Lu5Cu3NiSb2O18 [C2/m]
functional: ML-HSE06
predicted electronic band gap: 1.80 eV

TiRhGe [P-62m], Rh_Ti + Ti_Rh antisite pair, charge: 0
functional: ML-r2SCAN
total energy change on exchanging the positions of two nearby atoms: 1.26 eV

RhTe2–1L InSe interface
functional: ML-r2SCAN+rVV10 with HSE06 band edges
remark: this method failed a lab check
n-type SBH: 0.86 eV

Al5S9Br6O30 [P1]
functional: ML-r2SCAN
E_f: -1.61 eV/atom

LaRhF6 [R-3]
functional: ML-HSE06
predicted electronic band gap: 4.47 eV

Rb2SrW2O8 [Pmmn], (010) face
functional: ML-r2SCAN
γ_surf: 0.23 J m-2

BaYAg2Bi2 [P-3m1]
functional: ML-r2SCAN+rVV10
predicted electronic band gap: 0.00 eV

hexagonal ZnO (11-20) grown on tetragonal CuAu (101)
functional: ML-r2SCAN+rVV10
remark: this method failed a lab check
ideal work of separation: 1.40 J m-2

Ca2Mg(CO3)3 [P212121]
functional: ML-DD-r2SCANH
predicted electronic band gap: 9.78 eV

Zn11Se10 [P-4m2]
functional: ML-HSE06
ε∞: 6.26

a-Mg0.49Si0.43Y0.08O1.47
functional: ML-HSE06
remark: a learned potential made the glass
predicted E_gap (incl. tail states): 5.41 eV

Sb2(IrO3)3 [P2_1/c]
functional: ML-HSE06
E_f: -0.96 eV/atom

a-Ti0.17Te0.75Se0.08
functional: an ML model of a learned potential
ρ: 5.33 g/cm^3

Pt2GeSbSe2 [P21], (10-1) surface
functional: an ML model of the study of adsorption in HSE06+D4 (starting from r2SCAN's structures)
S adsorption energy (HSE06+D4): 0.06 eV

AlN0.5625As0.4375/Si0.78125Ge0.21875 on InP(001)
functional: ML-HSE06+SOC
remark: this method failed a lab check
band offset VBM(AlN0.5625As0.4375) − VBM(Si0.78125Ge0.21875): -0.83 eV

Zn2Sc2O5 [Pc], Li interstitial defect
functional: an ML model of the study of a defect (r2SCAN+rVV10, against HSE06's band edges)
remark: further charges may be stable
defect formation energy (DFE) with EF at the center of the band gap, under defect-favoring growth conditions: 0.30 eV

Y0.5Bi0.5ScO3/AgTaO3 heterostructure on K0.5Ag0.5TaO3(001)
functional: an ML model of a dielectric-dependent hybrid+SOC
remark: this method failed a lab check
band offset CBM(AgTaO3) − CBM(Y0.5Bi0.5ScO3): -1.27 eV

Ba2SrSi2O6 [P-3m1], at 300 kelvin
functional: ML-r2SCAN
lattice thermal conductivity κ_pure of isotopically pure material: 2.25 W m-1 K-1

KTlGaSbCO7 [P-1]
functional: ML-HSE06
predicted electronic band gap: 4.50 eV

Pm-3m BaZrO3(100) on Pnma SrSnO3(010)
functional: ML-r2SCAN+rVV10
remark: this method failed a lab check
ideal work of separation: 3.07 J m-2

Sr2ScO3Br [P4/nmm]
functional: ML-r2SCAN
remark: without LO-TO splitting
top zone-centre optical mode: 659 cm⁻¹

K2Na2TeO [P4mm]
functional: ML-r2SCAN+rVV10
predicted electronic band gap: 2.43 eV

Al (001)/monoclinic tungsten trioxide-type WO3 (−101)
functional: ML-r2SCAN+rVV10 with HSE06 band edges
n-type SBH: -0.12 eV

P21/c TaON(100) on Fm-3m Rb2O(100)
functional: ML-r2SCAN+rVV10 with HSE06 band edges
band offset VBM(TaON) − VBM(Rb2O): -2.05 eV